Output of a DFT surrogate for materials that may not exist

Task: estimate the ML-r2SCAN+rVV10 result for C2/m CuAl(001) on Fm-3m ZnS(100).
Answer: shortest nearest-neighbor distance across the interface 2.29 angstrom